{"compound": "orthorhombic RbNaO", "space_group": "Pnma", "system": "T = 300 K", "method": "ML-r2SCAN", "isotopically pure κph [W/mK]": 1.61}
{"compound": "BaLa on amorphous Al2O3", "method": "ML-r2SCAN", "remark": "a learned potential made the glass; this method failed a lab check", "gate electrode EWF [eV]": 3.28}
{"compound": "Si1−xGex (x = 0.03125)–AlAs0.5P0.4375Sb0.0625 heterointerface on a (001) Si substrate", "method": "ML-HSE06 + spin-orbit coupling", "remark": "this method failed a lab check", "conduction band offset of AlAs0.5P0.4375Sb0.0625 with respect to Si0.96875Ge0.03125 [eV]": 0.08}
{"compound": "ZrGe2/AlGaAs2(001)", "method": "ML-r2SCAN", "interfacial energy γ [J/m2]": 0.17}
{"compound": "BaPdGa9", "space_group": "P63/mmc", "method": "ML-r2SCAN", "Drude plasma frequency [eV]": 4.55}
{"compound": "PtAl(100) deposited on hexagonal MoTe2(0001)", "method": "ML-r2SCAN+rVV10 with HSE06 band edges", "remark": "this method failed a lab check", "φBn [eV]": 0.37}
{"compound": "triclinic Hf5In2CuSiSe8", "space_group": "P1", "method": "ML-r2SCAN, from the Fermi surface", "mean free-carrier plasma frequency ωpl [eV]": 2.07}
{"compound": "monolayer TiS3 on PdTe2", "method": "ML-r2SCAN+rVV10", "unrelaxed work of adhesion [J/m2]": 0.32}
{"compound": "tetragonal TaNbMn2", "space_group": "P4/mmm", "system": "neutral missing Mn atom, Mn-rich conditions", "method": "ML-r2SCAN", "E_f [eV]": 2.65}
{"compound": "tetragonal BaPu2F8", "space_group": "P42/mnm", "method": "ML-r2SCAN", "shear modulus of elasticity [GPa]": 27.4}
{"compound": "Ca3Fe2O5Br2 (2L)", "method": "ML-r2SCAN+rVV10", "remark": "this method failed a lab check", "interlayer separation energy [J/m2]": 0.300}
{"compound": "a-Ho0.7Si0.3O1.41N0.16 on GaAs", "method": "ML-r2SCAN with hybrid band edges", "remark": "a learned potential made the glass; this method failed a lab check; 4f levels left out", "conduction band offset (Ho0.7Si0.3O1.41N0.16 relative to GaAs) [eV]": 2.25}
{"compound": "hexagonal ScTi2Co6", "space_group": "P6/mmm", "method": "ML-r2SCAN", "estimated Eg [eV]": 0.00}
{"compound": "rhombohedral TaZn2Ga5Ru4Pb", "space_group": "R-3m", "method": "ML-r2SCAN+rVV10, from the Fermi surface", "mean free-carrier plasma frequency ωpl [eV]": 3.35}
{"compound": "Sb(0001)/monolayer PtS2", "method": "ML-r2SCAN+rVV10 with HSE06 band edges", "remark": "this method failed a lab check", "φBn [eV]": 0.45}
{"compound": "Hg0.125Cd0.875S0.875Se0.125/In0.375Ga0.625As0.5625Sb0.4375 on InAs0.875Sb0.125(001)", "method": "ML-HSE06 + spin-orbit coupling", "remark": "this method failed a lab check", "conduction band offset of In0.375Ga0.625As0.5625Sb0.4375 with respect to Hg0.125Cd0.875S0.875Se0.125 [eV]": 0.07}